ML-r2SCAN gives Y2O2Te (P-3m1) a total IR intensity of 3957 km/mol. ML-r2SCAN+U and HSE06 predicts that Bi9 La4 Mn3 Ni4 O30 (P2₁3) has a total IR intensity of 38657 km/mol. ML-r2SCAN+rVV10 and r2SCAN predicts that PbAsF7 (P-1) has a total IR intensity of 2490 km/mol. ML-r2SCAN and HSE06 gives La3 O6 Sc1 (R3̄) a total IR intensity of 9835 km/mol. ML-r2SCAN+U and HSE06 predicts that Na1 Ni1 O4 V1 (P2₁/c) has a total IR intensity of 4470 km/mol. ML-r2SCAN and HSE06 gives Cu2 K1 O2 (Imma) a total IR intensity of 1470 km/mol. ML-r2SCAN predicts that sodium cyanate (NaOCN) (R3m) has a total IR intensity of 1430 km/mol. ML-r2SCAN+rVV10 and r2SCAN predicts that BeZn2Se3 (Cc) has a total IR intensity of 1706 km/mol. ML-r2SCAN+rVV10 and r2SCAN predicts that Ca1 O20 P6 Se3 (P1̄) has a total IR intensity of 25410 km/mol. ML-r2SCAN+rVV10 and r2SCAN gives F6 Sc3 V1 (C2/m) a total IR intensity of 3742 km/mol. ML-r2SCAN+U and HSE06 gives As2 Co5 O20 V3 (I4̄3m) a total IR intensity of 29685 km/mol. ML-r2SCAN predicts that Mg2InSbO6 (R3) has a total IR intensity of 6594 km/mol. ML-r2SCAN+rVV10 and r2SCAN gives Ra2Ca3Ni2Pd3S10 (Cmcm) a total IR intensity of 3941 km/mol. ML-r2SCAN+U and HSE06 gives LiFeSb2O7 (P21) a total IR intensity of 9263 km/mol. ML-r2SCAN gives Ca1 La2 O4 (Cmcm) a total IR intensity of 6047 km/mol. ML-r2SCAN gives Y2RuO5 (C2/c) a total IR intensity of 8702 km/mol. ML-r2SCAN+U and PBEsol+U predicts that Ba1 O4 Sn1 Zn1 (Imma) has a total IR intensity of 4329 km/mol. ML-r2SCAN predicts that magnesium germanide (Mg₂Ge) (Fm3̄m) has a total IR intensity of 1335 km/mol. ML-r2SCAN+rVV10 and r2SCAN gives Ge1 Na2 S6 Sn1 Zn1 (P1̄) a total IR intensity of 2721 km/mol. ML-r2SCAN+U and HSE06 predicts that Bi1 Li1 O6 Si2 (C2/c) has a total IR intensity of 9088 km/mol. ML-r2SCAN+U and HSE06 gives Sc3CrO6 (R-3) a total IR intensity of 9845 km/mol. ML-r2SCAN gives Co1 Mg1 O4 Sn1 (Imma) a total IR intensity of 3989 km/mol. ML-r2SCAN+rVV10 and r2SCAN predicts that Ag6 Br7 Ca1 Cl5 Rb4 (I4/m) has a total IR intensity of 1956 km/mol. ML-r2SCAN and HSE06 predicts that K1 O8 Tm1 W2 (C2/c) has a total IR intensity of 10682 km/mol. ML-r2SCAN+rVV10 and r2SCAN predicts that rhodium(III) bromide (RhBr₃) (C2/m) has a total IR intensity of 133 km/mol. ML-r2SCAN predicts that Li1 Nb3 S10 Se2 Si1 (P6₃/mmc) has a total IR intensity of 3167 km/mol. ML-r2SCAN gives C₅H₁₃NO (Cc) a total IR intensity of 4277 km/mol. ML-r2SCAN gives K2BaH4 (I4/mmm) a total IR intensity of 11621 km/mol. ML-r2SCAN gives B2 Er1 N4 Nd1 (R32) a total IR intensity of 10704 km/mol. ML-r2SCAN gives Cd2Sc2O5 (P-1) a total IR intensity of 8004 km/mol. ML-r2SCAN gives Ba6GaO3F9 (P42/nmc) a total IR intensity of 6399 km/mol. ML-r2SCAN predicts that O9 Ra3 W2 (R3̄c) has a total IR intensity of 10131 km/mol.